Estimates, from a fitted model

For each compound: ML-estimated E_g [eV]; ML-estimated melting point [K]; ML-estimated total thermal conductivity [W/(m K)]; ML-estimated Young modulus [GPa]
Sr2Ni0.29Mg0.71WO6: 3.25 2100 2.64 190
N4O8Ti7: 1.94 1900 4.67 280
Ba2Fe2S5Zr: 0.64 1700 0.94 80
Bi1.4Sb0.6Te1.26Se1.74: 0.24 920 0.78 50
Ag2SiS2.6Se0.4: 2.47 1000 0.189 41
Al0.04B0.96P: 2.14 2200 168 330
triclinic Ce3GaH7S2 (P-1): 1.60 1300 2.39 90
Al0.4Ga0.6Sb: 1.12 1000 13.7 78
Cd3Gd2(AsS4)4: 2.29 1000 0.99 40
H0.9Ti0.1Si2N3: 4.03 1700 19.2 220
BN0.97Sb0.03: 4.65 1800 87 390
GdSc0.92Lu0.08S3: 2.03 1800 1.32 100
tetragonal AgCr2LiSe4 (I-42d): 0.80 1200 0.99 58
BaSr(WO4)2: 4.80 1700 2.63 80
rubidium silver bismuth chloride: 2.67 760 0.433 23
Ge0.93Cu0.07Te2: 0.40 730 1.23 33
Ba10Br3O13Y3: 4.61 2000 1.33 80
F0.2Li1.8RuO3: 0.35 1300 3.38 130
H3LiZn: 4.02 590 3.42 69
AsRb3Ta2Te11: 0.82 890 0.55 23
As0.2P0.8: 0.28 890 11.0 57
orthorhombic Br4Ge3H4O4Se4 (Pbcn): 2.81 460 1.17 18
NaSbTe3: 0.76 690 0.74 22
In2P4Sr3: 1.36 1500 2.12 74